Estimates, from a fitted model

Columns: ML-estimated heat of formation [eV/atom]; ML-estimated Debye temperature [K]; ML-estimated bulk modulus [GPa]
Rb3Bi2: -0.49 114 15.4
K2Al2H2CO7: -2.34 457 50.0
F4 In1 Na1 [P-6]: -2.86 348 67
Ge6 La1: -0.28 300 73
Se0.88Te0.12: -0.01 159 16.5
H1 Zn1: 0.01 331 49.4
CaGa3 [Pm-3m]: -0.41 305 54
As4 Ge3: -0.07 276 46.7